Estimated by a model fitted to DFT

ML-HSE06 predicts that Be on In's site next to interstitial Ni in zinc-blende InP in F-43m has a binding energy Eb (energy cost of separating the pair) for EF at the VBM of 1 eV.
ML-HSE06 gives the V_Si-Cuᵢ complex in diamond cubic elemental silicon a binding energy Eb (energy cost of separating the pair) for EF at midgap of 1.55 eV.
estimated HSE06 gives La on Al's site next to Ti on Al's site in wurtzite AlN in P63mc a binding energy Eb (energy cost of separating the pair) for neutral pair from neutral constituents of 0.2 eV.
ML-predicted HSE06 predicts that Cd on B's site next to a vacancy of B in BN in F-43m has a binding energy Eb (energy cost of separating the pair) for Cd_B[-] + V_B[-] -> (Cd_B-V_B)[2-] of 1.17 eV.
ML-predicted HSE06 predicts that C on As's site next to interstitial F in zinc-blende GaAs in F-43m has a binding energy Eb (energy cost of separating the pair) for neutral pair from neutral constituents of 1.14 eV.
surrogate HSE06 gives the Ba_Si-Mnᵢ complex in hafnon (hafnium(IV) silicate) a binding energy Eb (energy cost of separating the pair) for neutral pair from neutral constituents of 5.42 eV.
estimated HSE06 gives Sr on In's site next to Ti on Zn's site in InGaZnO4 in P2/m (an ordered alloy) a binding energy Eb (energy cost of separating the pair) for Sr_In[-] + Ti_Zn[2+] -> (Sr_In-Ti_Zn)[+] of 0.69 eV.
ML-predicted HSE06 predicts that the Al_Hf-Liᵢ complex in hafnium(IV) oxide (HfO₂) in Pca2₁ has a binding energy Eb (energy cost of separating the pair) for neutral pair from neutral constituents of 5.53 eV.
ML-HSE06 predicts that Nb on Ga's site next to Si on Ga's site in CuAu-I ordered InGaAs2 in P-4m2 (an ordered alloy) has a binding energy Eb (energy cost of separating the pair) for neutral pair from neutral constituents of 0.06 eV.
ML-predicted HSE06 predicts that the Ag_Si-Sn_Si complex in 4H-carborundum has a binding energy Eb (energy cost of separating the pair) for Ag_Si[-] + Sn_Si[0] -> (Ag_Si-Sn_Si)[-] of 0.01 eV.
surrogate HSE06 predicts that the Be_Ga-Oᵢ complex in β-gallium sesquioxide in C2/m has a binding energy Eb (energy cost of separating the pair) for Be_Ga[-] + Oᵢ[0] -> (Be_Ga-Oᵢ)[-] of 0.56 eV.
surrogate HSE06 predicts that the Zr_Si-Beᵢ complex in low quartz (silicon(IV) oxide) has a binding energy Eb (energy cost of separating the pair) for EF at the CBM of 0.63 eV.
estimated HSE06 gives Si on Ge's site next to interstitial C in diamond-cubic Ge in Fd-3m a binding energy Eb (energy cost of separating the pair) for Si_Ge[0] + Cᵢ[0] -> (Si_Ge-Cᵢ)[0] of 0.52 eV.
surrogate HSE06 gives the Crᵢ-Hᵢ complex in zincite (zinc monoxide) a binding energy Eb (energy cost of separating the pair) for Crᵢ[2+] + Hᵢ[+] -> (Crᵢ-Hᵢ)[3+] of -0.75 eV.
ML-estimated HSE06 gives a vacancy of O next to interstitial vanadium (V, which isn't a vacancy) in θ-Al2O3 in C2/m a binding energy Eb (energy cost of separating the pair) for V_O[0] + vanadiumᵢ[-] -> (V_O-vanadiumᵢ)[-] of 1.69 eV.
ML-estimated HSE06 predicts that the S_O-Kᵢ complex in c-diindium trioxide has a binding energy Eb (energy cost of separating the pair) for Fermi level at the host's own trapped hole's level of -2.31 eV.
surrogate HSE06 gives Sn on Ga's site next to Te on N's site in wurtzite GaN in P63mc a binding energy Eb (energy cost of separating the pair) for EF at the VBM of -0.94 eV.
ML-HSE06 gives the Cl_O-Cuᵢ complex in hexagonal lanthanum sesquioxide a binding energy Eb (energy cost of separating the pair) for neutral pair from neutral constituents of 1.27 eV.
surrogate HSE06 predicts that the Beᵢ-Oᵢ complex in β-trisilicon tetranitride has a binding energy Eb (energy cost of separating the pair) for EF at the VBM of 0.54 eV.
ML-predicted HSE06 predicts that the Al_Ti-Fe_Ti complex in rutile titanium(IV) oxide has a binding energy Eb (energy cost of separating the pair) for Al_Ti[0] + Fe_Ti[+] -> (Al_Ti-Fe_Ti)[+] of 0.38 eV.
estimated HSE06 predicts that Fe on Hf's site next to a vacancy of Hf in HfZrO4 in Pc (an ordered alloy) has a binding energy Eb (energy cost of separating the pair) for Fe_Hf[-] + V_Hf[2-] -> (Fe_Hf-V_Hf)[3-] of 0.09 eV.
estimated HSE06 gives the N_O-Na_Zr complex in monoclinic zirconium(IV) oxide in P2₁/c a binding energy Eb (energy cost of separating the pair) for N_O[4+] + Na_Zr[-] -> (N_O-Na_Zr)[3+] of 2.78 eV.
ML-HSE06 gives the Beᵢ-Feᵢ complex in zinc-blende Si₀.₅Ge₀.₅ (compositionally ordered alloy) a binding energy Eb (energy cost of separating the pair) for EF at the CBM of 0.45 eV.
surrogate HSE06 gives As on B's site next to interstitial Na in cubic BAs in F-43m a binding energy Eb (energy cost of separating the pair) for As_B[2+] + Naᵢ[+] -> (As_B-Naᵢ)[3+] of -0.97 eV.
ML-predicted HSE06 predicts that the Clᵢ-Hᵢ complex in wurtzite beryllium monoxide in P6₃mc has a binding energy Eb (energy cost of separating the pair) for EF at the VBM of -0.66 eV.
surrogate HSE06 predicts that the C_S-Crᵢ complex in 2H-moly disulfide has a binding energy Eb (energy cost of separating the pair) for C_S[-] + Crᵢ[2+] -> (C_S-Crᵢ)[+] of 1.84 eV.